Surrogate-model predictions

ML-predicted HSE06 predicts that Hf at a site normally held by Ga and the Cd_Ga substitutional defect on neighbouring sites in β-Ga2O3 has a binding energy of the complex formed via Cd_Ga(-1) + Hf_Ga(+1) → Cd_Ga–Hf_Ga(0) of 0.53 eV. ML-r2SCAN gives P_Ta–V_Ta pair in Ta (Im-3m) (bcc) a kinetic barrier to long-range diffusion of 1.09 eV. ML-predicted HSE06 gives the Ta_Hf-W_Hf complex in monoclinic HfO2 (remark: shallow levels aren't counted) a (+1/0) level measured from the valence band maximum of 4.5 eV. ML-HSE06 predicts that Hf substituting for Al immediately neighbouring Se substituting for O in α-Al2O3 has a fixed-charge binding energy (q = -2) of 0.94 eV. ML-predicted HSE06 gives Fe occupying one Si site immediately neighbouring an interstitial Cr atom in diamond cubic Si (Fd-3m) a fixed-charge binding energy (q = 0) of 0.6 eV. surrogate HSE06 predicts that Si substituting for Sn next to interstitial Be in rutile SnO2 has a binding energy of the neutral pair of 0.7 eV. ML-predicted hybrid DFT (HSE06) predicts that a pair made of vanadium incorporated on the Si sublattice and Ti incorporated on the Si sublattice in 4H-silicon carbide has an Eb (> 0 is attractive) for Ti_Si (q = 0) + vanadium_Si (q = 0) -> (Ti_Si–vanadium_Si) (q = 0) of 0.21 eV. ML-predicted HSE06 gives N occupying one O site in the first coordination shell of the B_In substitutional defect in bixbyite In2O3 a binding energy (positive if they attract) (B_In(0) + N_O(0) → B_In–N_O(0)) of 0.59 eV. ML-predicted HSE06 gives one B atom in place of a host Ti atom next to substitutional In on the Ti site in anatase TiO2 a binding energy at E_F = the host's own trapped hole's level of 0.88 eV. surrogate HSE06 predicts that Al on Ge's site next to B on Ge's site in rutile GeO2 has an association energy for Al_Ge(0) + B_Ge(0) → Al_Ge–B_Ge(0) of 0.99 eV. ML-predicted HSE06 predicts that Ge at a site normally held by Al directly beside Fe on the Al sublattice in wurtzite AlN has a binding energy (positive if they attract) (Fe_Al(0) + Ge_Al(+1) → Fe_Al–Ge_Al(+1)) of -0.01 eV. surrogate r2SCAN predicts that Zr in interstitial configuration in the +4 charge state in YF3 (orthorhombic) has an energy barrier for diffusion (excluding formation) of 2.34 eV.